Neural-network predictions for known or invented materials (not simulated directly)

ML-r2SCAN predicts that a-Y0.39La0.32Hf0.29O1.65 (remark: a learned potential made the glass) has a static relative permittivity of 21.
ML-r2SCAN gives amorphous hafnium silicon strontium oxynitride (Hf0.54Si0.35Sr0.11O0.515N0.916) (remark: a learned potential made the glass) a static relative permittivity of 17.
ML-r2SCAN gives amorphous Cu37Zr33Si30 oxynitride with 6% N (remark: a learned potential made the glass) a static relative permittivity of 13.
ML-r2SCAN predicts that amorphous Hf70Sc30 oxynitride with 40% N (remark: a learned potential made the glass) has a static relative permittivity of 24.
ML-r2SCAN predicts that amorphous Sn65Si18Ga17 oxide (remark: a learned potential made the glass) has a static relative permittivity of 12.
ML-r2SCAN gives a-Hf0.57Ti0.43Ox (remark: a learned potential made the glass) a static relative permittivity of 23.
ML-r2SCAN gives Ag0.79As0.21 metallic glass (remark: a learned potential made the glass) a static relative permittivity of 20.
ML-r2SCAN gives amorphous tellurium boron yttrium oxynitride (Te0.8B0.1Y0.1O1.072N0.552) (remark: a learned potential made the glass) a static relative permittivity of 20.
ML-r2SCAN predicts that a-Si0.4S0.39Nb0.12Ge0.09 (remark: a learned potential made the glass) has a static relative permittivity of 11.
ML-r2SCAN predicts that amorphous Al83Mg17 oxide (remark: a learned potential made the glass) has a static relative permittivity of 9.
ML-r2SCAN predicts that a-Al0.73Mg0.16P0.11O1.53 (remark: a learned potential made the glass) has a static relative permittivity of 8.
ML-r2SCAN gives a-Al0.71Si0.18La0.11O1.59 (remark: a learned potential made the glass) a static relative permittivity of 9.